Estimates for ideal, clean interfaces

Calculations on Pm-3m ScRh3(110) on Fm-3m PbTe(110) with ML-estimated r²SCAN+rVV10 (remark: this method failed a lab check: work of separation) yield a W_sep of 2 J m⁻². Calculations on Pm-3m MgPd(111) on Pnnm Pd2B(010) with ML-estimated r²SCAN+rVV10 yield a W_sep of 3 J m⁻². With ML-estimated r²SCAN+rVV10, we obtain for CdF2(111) (Fm-3m) on Ho2O2Se(0001) (P-3m1) a W_sep of 1.6 J m⁻². Calculations on P63/mmc Ta4AlC3(0001) on I4/mmm Sr2TiO4(110) with ML-estimated r²SCAN+rVV10 (remark: this method failed a lab check: work of separation) yield a W_sep of 1.6 J m⁻². Calculations on ScAlO3(110) (Pnma) on BeF2(10-10) (P3121) with ML-estimated r²SCAN+rVV10 yield a W_sep of 2 J m⁻². Calculations on CaAg(111) (Cmcm) on PbCl2(101) (Pnma) with ML-estimated r²SCAN+rVV10 (remark: this method failed a lab check: work of separation) yield a W_sep of 1.3 J m⁻². With ML-estimated r²SCAN+rVV10, we obtain for Mo3Si(110) (Pm-3n) on AlGaN2(100) (Pmc21) [wurtzite (11-20)] (remark: this method failed a lab check: work of separation) a W_sep of 3.3 J m⁻². Calculations on R-3m PdCoO2(01-15) on Ibam Ba2ZnBi2(010) with ML-estimated r²SCAN+rVV10 (remark: this method failed a lab check: work of separation) yield a W_sep of 1.9 J m⁻². With ML-estimated r²SCAN+rVV10, we obtain for Cr3C2(001) (Pnma) on Sr2SnS4(100) (Ama2) (remark: this method failed a lab check: work of separation) a W_sep of 1.9 J m⁻². With ML-estimated r²SCAN+rVV10, we obtain for Cu(100) (Fm-3m) on Ac(100) (Fm-3m) a W_sep of 2.3 J m⁻². With ML-estimated r²SCAN+rVV10, we obtain for Fm-3m Yb(100) on Fm-3m Pd(111) a W_sep of 3.6 J m⁻². Calculations on a Pb(111) coating on rock salt-type NaF(001) with ML-estimated r²SCAN+rVV10 (remark: this method failed a lab check: a work of adhesion's change between two substrates) yield a W_sep of 0.2 J m⁻². With ML-estimated r²SCAN+rVV10, we obtain for P-3m1 PtSe2(0001) on C2/m In2Ge2O7(010) (remark: this method failed a lab check: work of separation) a W_sep of 0.5 J m⁻². With ML-estimated r²SCAN+rVV10, we obtain for RuAl(111) (Pm-3m) on Te2O5(001) (P21) (remark: this method failed a lab check: work of separation) a W_sep of 2.1 J m⁻². Calculations on LaZn5(10-10) (P6/mmm) on TaRu(110) (P4/mmm) with ML-estimated r²SCAN+rVV10 yield a W_sep of 3.4 J m⁻². With ML-estimated r²SCAN+rVV10, we obtain for P63/mmc Ti2GaC(0001) on Pm-3m HfRu(111) a W_sep of 4.7 J m⁻². With ML-estimated r²SCAN+rVV10, we obtain for ZrO2(100) (P42/nmc) on CaZnF4(001) (I41/a) a W_sep of 1.2 J m⁻². With ML-estimated r²SCAN+rVV10, we obtain for YPt3(110) (Pm-3m) on Pt3Si(10-1) (C2/m) a W_sep of 3.8 J m⁻². Calculations on a Zn(0001) coating on calcite-type CaCO3(10−14) with ML-estimated r²SCAN+rVV10 (remark: this method failed a lab check: a work of adhesion's change between two substrates) yield a W_sep of 0.4 J m⁻². Calculations on P21/c MoO2(10-1) on R-3 ZnSnF6(01-12) with ML-estimated r²SCAN+rVV10 (remark: this method failed a lab check: work of separation) yield a W_sep of 1.3 J m⁻². Calculations on P63mc CdS(10-10) on P-3m1 La2O2S(0001) with ML-estimated r²SCAN+rVV10 yield a W_sep of 0.9 J m⁻². Calculations on a Ta(110) coating on scheelite-type CaMoO4(112) with ML-estimated r²SCAN+rVV10 (remark: this method failed a lab check: a work of adhesion's change between two substrates) yield a W_sep of 2.1 J m⁻². Calculations on P6/mmm YSi2(10-11) on P63/mmc Ta3AlC2(0001) with ML-estimated r²SCAN+rVV10 yield a W_sep of 3.8 J m⁻². With ML-estimated r²SCAN+rVV10, we obtain for RbAu(100) (Pm-3m) on Si3Ge(112) (P-4m2) [diamond structure (110)] a W_sep of 1.5 J m⁻². Calculations on PtCoO2(0001) (R-3m) on SrCaSi(001) (Pnma) with ML-estimated r²SCAN+rVV10 (remark: this method failed a lab check: work of separation) yield a W_sep of 4.1 J m⁻². Calculations on NbIr3(111) (Pm-3m) on Hf2Ge(112) (I4/mcm) with ML-estimated r²SCAN+rVV10 yield a W_sep of 4.6 J m⁻². With ML-estimated r²SCAN+rVV10, we obtain for I4/m Nb5Se4(100) on I4/m Ti4O5(101) a W_sep of 1.5 J m⁻². Calculations on Fd-3m ZrMo2(110) on P42/mnm RuO2(100) with ML-estimated r²SCAN+rVV10 yield a W_sep of 5.7 J m⁻². With ML-estimated r²SCAN+rVV10, we obtain for a CuAu(101) coating on rock salt-type NaF(110) (remark: this method failed a lab check: a work of adhesion's change between two substrates) a W_sep of 0.6 J m⁻². With ML-estimated r²SCAN+rVV10, we obtain for BaNiF6(11-20) (R-3m) on K2PtS2(011) (Immm) a W_sep of 1 J m⁻². With ML-estimated r²SCAN+rVV10, we obtain for ScRh3(111) (Pm-3m) on NbBO4(100) (I41/amd) (remark: this method failed a lab check: work of separation) a W_sep of 1.8 J m⁻². Calculations on Cs2PbCl6(111) (Fm-3m) on SnS2(0001) (P-3m1) with ML-estimated r²SCAN+rVV10 yield a W_sep of 0.2 J m⁻².